Approximate values: calculated results with some random noise added.

With exchange and correlation described by approximate PBE0, the association energy ($\mathrm{Al_{Ga}}$[0] + $\mathrm{Vac_{Ga}}$[3-] ⇌ ($\mathrm{Al_{Ga}}$–$\mathrm{Vac_{Ga}}$)[3-], isolated defects minus complex) for the vacancy–Al complex ($\mathrm{Vac_{Ga}}$–$\mathrm{Al_{Ga}}$) in β-gallium oxide (C2/m) (remark: Al_Ga–v_Ga can rearrange into a lower defect; v_Ga can rearrange into a lower defect) is 0.4 eV.
With approximate DFT (r2SCAN), the E(impurity at interface) − E(impurity in bulk Ge) for indium replacing germanium or silicon at the interface between the Ge layer and the Si$_{0.25}$Ge$_{0.75}$(001) substrate (areal density 1.59 × 10¹⁴ cm⁻²) (remark: the alloy is an ordered stand-in) is 0.06 eV.
The entry for Mg on Al's site next to Zr on Al's site in wurtzite AlN (P63mc) records the approximate DFT (r2SCAN) (0/-) level relative to the valence band maximum as 3.88 eV.
For the valence band offset ΔE$_{v}$ (positive if lower in Si$_{0.125}$Ge$_{0.875}$) for GaAs/Si0.125Ge0.875 on Ge(110), the approximate HSE06 with spin–orbit coupling value is about -0.5 eV.
The approximate hybrid DFT (HSE06) prediction for the association energy (n-type limit, E$_{F}$ = E$_{c}$, isolated defects minus complex) of the Ge–Ga complex ($\mathrm{Ge_{Al}}$–$\mathrm{Ga_{Al}}$) in sapphire (alumina) (remark: some electrons of Ga_Al–Ge_Al(-3) may be the host's own; some electrons of Ga_Al(-2) may be the host's own; some electrons of Ge_Al(-3) may be the host's own) is about -1.2 eV.
